These calculated values have been blurred a little, so none is exact.

In the approximate r²SCAN description of O on F's site next to O on F's site in CaF2 (Fm-3m), the E_bind for (O_F-O_F)× from O_F× + O_F× (energy released on pairing) is about 1.4 eV.
Density functional theory with approximate HSE06 puts the E_bind for (As_Te-V_Te)• from As_Te′ + V_Te•• (energy released on pairing) for the As-vacancy pair (AsTe–VTe) in cadmium(II) telluride at 0.6 eV.
Property: E_bind for (Li_Ga-O_N)• from Li_Ga× + O_N• (energy released on pairing); system: the Li-O pair (LiGa–ON) in gallium mononitride; approximate r²SCAN value: 1.26 eV.
Entry for B on Ge's site next to B on Ge's site in diamond-cubic Ge (Fd-3m): approximate HSE06 E_bind for (B_Ge-B_Ge)′′ from B_Ge′ + B_Ge′ (energy released on pairing) = about -0.49 eV.
For the B-Sc pair (BMg–ScMg) in magnesium monoxide, the E_bind for (B_Mg-Sc_Mg)′ from B_Mg′ + Sc_Mg× (energy released on pairing) at the approximate HSE06 level of theory is 1.4 eV.
The approximate HSE06 functional places the E_bind for (B_N-H_i)× from B_N′ + H_i• (energy released on pairing) for the B-H pair (B_N–H_i) in hexagonal boron nitride at 2.8 eV.
Method: approximate HSE06; property: E_bind for (V_O-V_O)′′′ from V_O′′ + V_O′ (energy released on pairing); structure: an oxygen divacancy (VO–VO) in monoclinic hafnium(IV) oxide; value: about 0.57 eV.
Result for a silicon divacancy (VSi–VSi) in zinc-blende carborundum (remark: v_Si–v_Si(0) can rearrange into a lower defect; v_Si can rearrange into a lower defect), approximate HSE06 level, E_bind for Fermi energy at mid-gap (energy released on pairing): 0.29 eV.
Within approximate r²SCAN, the E_bind for (Bi_Ge-S_Ge)• from Bi_Ge• + S_Ge× (energy released on pairing) for the Bi-S pair (BiGe–SGe) in germanium comes to about 0.97 eV.
Approximate HSE06 predicts the E_bind for (As_Si-V_Si)• from As_Si• + V_Si× (energy released on pairing) for the As–vacancy pair (AsSi–VSi) in elemental silicon to be about 0.66 eV.
In the case of the Sb-H pair (Sb_Si–H_i) in elemental silicon, the E_bind for Fermi energy at the conduction band edge (energy released on pairing) from approximate HSE06 is about 1.09 eV.
In approximate HSE06, the E_bind for Fermi energy at mid-gap (energy released on pairing) associated with the Be-N pair (BeSi–NC) in 4H-carborundum is 2.04 eV.
